Q: What does ML-GGA-PBEsol give for the (0001) face of Mg6MnAl2 (No. 157)?
A: The surface energy σ is 0.74 J/m^2.